Estimates for ideal, clean interfaces

Compound  Functional  Remark  Work of separation [J/m²]
rhombohedral CdCN₂(11-20) on cubic KBr(110)  ML-estimated r2SCAN+rVV10  -  0.62
C15 NdPt₂(110) on cubic Mg₂Ge(110)  ML-estimated r2SCAN+rVV10  this method failed a lab check: work of separation  2.39
Im-3m Fe(100) on Cmcm TaB(010)  ML-estimated r2SCAN+rVV10  -  4.93
Pm-3m SrHg(110) on Im-3m V(100)  ML-estimated r2SCAN+rVV10  -  1.92
bcc Ta(100) on zircon-type TbAsO₄(110)  ML-estimated r2SCAN+rVV10  this method failed a lab check: work of separation  2.35
L12 VIr₃(110) on rhombohedral NaInSe₂(10-14)  ML-estimated r2SCAN+rVV10  this method failed a lab check: work of separation  2.05
cubic SnTe(100) on orthorhombic GeAsSe(001)  ML-estimated r2SCAN+rVV10  -  0.28
rhombohedral CuRhO₂(10-14) on half-Heusler DyNiSb(110)  ML-estimated r2SCAN+rVV10  -  2.59